ScPtSb(110)/CdCN2(11-20) | ML-r²SCAN+rVV10 with HSE06 band edges | valence offset (film less substrate) 2.14 eV
SrLi2SnSeS3 (P-1), T/K = 300 | ML-r²SCAN+rVV10 | isotopically pure lattice thermal conductivity 1.51 W/(m K)
BaSiF6(11-20) deposited on Mg3Nb6O11(0001) | ML-r²SCAN+rVV10 (remark: this method failed a lab check) | work of separation 0.79 J/m²
glassy Zn22.4Te18.4O59.2 | ML-r²SCAN+rVV10 (remark: a learned potential made the glass) | Young's modulus 56 GPa
Y3Zn2Ta3O14 (yttrium zinc tantalum oxide) (R-3m) | ML-HSE06 | electronic permittivity 4.25
CeO2(110)/RuIn3(101) | ML-r²SCAN+rVV10 with HSE06 band edges | valence offset (film less substrate) -2.54 eV
melt-quenched amorphous CoK (atomic ratio Co:K = 81:19) | ML-r²SCAN (remark: a learned potential made the glass) | density 5.97 g/cm³
Pnma CaH2(001) on C2/m MgMoO4(110) | ML-r²SCAN+rVV10 with HSE06 band edges | valence offset (film less substrate) 2.30 eV
Sr2Rh5Sn4 (P4mm), (001) surface | ML-r²SCAN | work function 2.59 eV
Bi(0001) on Sr-ended SrZrO3(101) (orthorhombic perovskite structure) | ML-r²SCAN+rVV10 with HSE06 band edges | electron barrier 2.92 eV
Ni(111) on ZrN(001) (rock salt structure) | ML-r²SCAN+rVV10 (remark: this method failed a lab check) | work of separation 3.22 J/m²
Sr2Ta2CoSiCN3 (P4/mmm) | ML-r²SCAN | energy of formation -0.93 eV/atom